In₀.₄₃₇₅Ga₀.₅₆₂₅As₀.₂₅P₀.₇₅/Al₀.₈₇₅Ga₀.₁₂₅As₀.₃₁₂₅Sb₀.₆₈₇₅ heterojunction, (001) orientation, at the in-plane lattice constant of InAs | ML-HSE06 + SOC (remark: this method failed a lab check) | electron barrier from the first layer into the second 0.81 eV
monoclinic Cs₂Pd(CO₃)₂ [C2/m] | ML-r2SCAN | hole mass 3.8 m_e
tetragonal Fe₂Pt₉Sn [P4/mmm] | ML-r2SCAN | plasma frequency 3.04 eV
orthorhombic GeSb₂O₅ [Cmc2₁] | ML-r2SCAN+U and HSE06 | static dielectric constant 18.9
glassy Al-Ti-Si-O (cation ratio Al:Ti:Si = 67:28:5) | ML-r2SCAN+rVV10 (remark: a learned potential made the glass) | formation energy -3.23 eV/atom
hexagonal BaPdS [P6₃/mmc], Ba and Pd on each other's sites, charge: 0 | ML-r2SCAN | energy to exchange two nearby atoms 5.64 eV
tetragonal HfO₂(101) covered by TaIr₃(111) | ML-r2SCAN+rVV10 with HSE06 band edges (remark: this method failed a lab check) | electron barrier 2.70 eV
InP/ZnS0.75Te0.25 on GaP(001) | ML-HSE06 + SOC (remark: this method failed a lab check) | electron barrier from the first layer into the second 0.51 eV
YInO₃/SrZrO₃ heterojunction, (001) orientation, at the in-plane lattice constant of YInO₃ | an ML model of a dielectric-dependent hybrid + SOC (remark: this method failed a lab check) | electron barrier from the first layer into the second 0.41 eV
Sn4Te3O2 [C2/m], (101) surface | ML-r2SCAN+rVV10 | work function 4.73 eV
glassy La₃₀.₁Ca₁₅.₈Sr₃.₅O₂₂.₈N₂₇.₈ | ML-r2SCAN+rVV10 (remark: a learned potential made the glass) | formation energy -2.11 eV/atom
tetragonal Nb₄MgPd₅ [P4/mmm] | ML-r2SCAN | shear modulus 75 GPa